Estimated by a model fitted to DFT

Q: What does ML-r²SCAN give for migration of the Fe_Ti–v_Ti pair in TiO2 (space group I4_1/amd) (anatase, q=-4)?
A: The migration barrier is 2.13 eV.